Properties predicted by machine learning for possibly hypothetical materials (not calculations).

According to ML-r2SCAN+rVV10, monoclinic Ba2MgGa2As4 (C2/m) has an elastic constant (C13) of 28 GPa.
At the ML-r2SCAN+rVV10 level, PtH2I6 (C2/c) shows a cohesive energy with spin-orbit coupling of 2.04 eV/atom.
At the ML-r2SCAN level, tetragonal AlV5Mo4 (P4/mmm) shows an interband ε2 (3 eV) of 23.4.
At the ML-r2SCAN+rVV10 shifted to the HSE06 gap level, triclinic C14H12MnF2O4S (P-1) shows a Abbe number of 28.9.
At the ML-r2SCAN and HSE06 level, orthorhombic MgAl4S7 (Pmn2_1) shows a largest longitudinal e of 0.17 C/m².
At the ML-r2SCAN level, La4Ag2Sn4Au5 (Im-3m) shows an interband ε2 (2 eV) of 19.2.
At the ML-r2SCAN level, tetragonal ZnRh5Al4 (P4/mmm) shows a universal anisotropy index of 0.0230.
According to ML-r2SCAN, monoclinic CsRbZnSbI (P2/m) has a density of 4.01 g/cm³.
At the ML-r2SCAN level, MAX-phase Zr2InN shows an elastic constant (C33) of 239 GPa.
At the ML-r2SCAN+rVV10 level, monoclinic TlAg2ICl2 (P2_1/m) shows an electron density of states mass of 0.56 m_e.
At the ML-r2SCAN level, trigonal Sn2(SeO4)3 (P3m1) shows an elastic constant (C12) of 36 GPa.
According to ML-r2SCAN shifted to the HSE06 gap, rhombohedral Ba3YScTe2O12 (R3m) has a birefringence at 589 nm of 0.0153.
At the ML-r2SCAN level, hexagonal W4Au3 (P6/mmm) shows an interband ε2 (3 eV) of 19.0.
According to ML-r2SCAN, tetragonal La8CuAs2Ir3O3 (I-4m2) has an elastic constant (C33) of 134 GPa.
According to ML-r2SCAN, hexagonal Mg4SiSnC2 (P-6m2) has a resistivity times mean free path of 17.7 ×10⁻¹⁶ Ω m².
At the ML-r2SCAN level, tetragonal BaCa3Mn6Bi2O20 (I-4m2) shows a largest atomic moment of 2.47 μB.
At the ML-r2SCAN+rVV10 level, B0.41Zn0.36Mg0.23O1.205 glass (remark: a learned potential made the glass) shows a mean coordination of the cations of 3.97.
At the ML-r2SCAN+rVV10 level, monoclinic NaBa2GaS4 (001) (P2_1/m) shows a predicted gap at face of 2.58 eV.
According to ML-r2SCAN+rVV10, CsTaOS2 (P21/m) has a vibrational free energy (298 K) of -15 meV/atom.
At the ML-r2SCAN+U level, CaCoP2O7 (P-1) shows a density of 3.57 g/cm³.
According to ML-r2SCAN+rVV10, Mo3Ga(100) on Cr(100) has a contact potential of 0.33 eV.
At the ML-r2SCAN and HSE06 level, orthorhombic Ba3TaF10 (Cmcm) shows a highest polar longitudinal frequency of 543 cm-1.
At the ML-r2SCAN level, orthorhombic Mg3ZrCu2 (Amm2) shows a daylight through a 10 nm film of 24.5 %.
At the ML-r2SCAN with HSE06 band edges level, Y on Ca's site in CaSn2O5 (P-1) (in the growth that favours it most) (remark: further charges may be stable) shows a formation energy with Fermi level at valence band top (charge 0) of 0.66 eV.
At the ML-r2SCAN level, tetragonal Sc2TaPd9 (P4/mmm) shows a lowest plasmon of 8.9 eV.
According to ML-r2SCAN, La3Mg3Pd2Pt (P-62m) has a reflectance (450 nm) of 42.6 %.
At the ML-r2SCAN+U level, orthorhombic CoTi4(VO4)6 (Pmmn) shows a density of 3.31 g/cm³.
According to ML-r2SCAN+U, Sr3CaCr4O16 (P63mc) has a predicted least direct gap of 2.90 eV.
At the ML-r2SCAN+rVV10 level, Os(10-10) on ThO2(110) shows a shortest distance across of 2.08 Å.
According to ML-r2SCAN, rhombohedral Li3TlSe2 (R-3c) has a r2SCAN gap without the coupling of 2.20 eV.
At the ML-r2SCAN + SOC level, orthorhombic Cs2NaAl3F12 (Pmn2_1) shows a valence spin splitting of 0.38 meV.
According to ML-r2SCAN+U, K4Co2SiBiS8 (P21) (at 300 K) has a frequency below which heat is carried (50%) of 27.9 cm-1.